Task: estimate the ML-r2SCAN result for Zr6RhCu5 (Cmmm).
Answer: smallest principal plasma frequency 3.0 eV

Q: What does ML-r2SCAN give for LiHf2Cu3NiRu6 (P4_2/mnm)?
A: The smallest principal plasma frequency is 2.6 eV.

Task: estimate the ML-r2SCAN result for AlMg4Ga (C2/m).
Answer: smallest principal plasma frequency 7.1 eV

Q: What does ML-r2SCAN give for MnNi6Ge (Pmc2_1)?
A: The smallest principal plasma frequency is 3.2 eV.

Q: What does ML-r2SCAN give for VZr4Pt (P6/mmm)?
A: The smallest principal plasma frequency is 2.3 eV.

Task: estimate the ML-r2SCAN+rVV10 result for In4AsS8 (Cm).
Answer: smallest principal plasma frequency 0.1 eV

Q: What does ML-r2SCAN give for BaCa4Au5 (P4/mmm)?
A: The smallest principal plasma frequency is 4.3 eV.

Task: estimate the ML-r2SCAN result for Pd4Zr11 (P-1).
Answer: smallest principal plasma frequency 1.7 eV

Q: What does ML-r2SCAN give for Hf2Mn3Ir3 (Pmmm)?
A: The smallest principal plasma frequency is 2.5 eV.

Q: What does ML-r2SCAN give for NbFeWRh (Pmmm)?
A: The smallest principal plasma frequency is 4.5 eV.

Q: What does ML-r2SCAN give for Cu4Mg3Ag2 (I4/m)?
A: The smallest principal plasma frequency is 7.6 eV.

Q: What does ML-r2SCAN give for La2Au3Ga6 (P-62m)?
A: The smallest principal plasma frequency is 2.8 eV.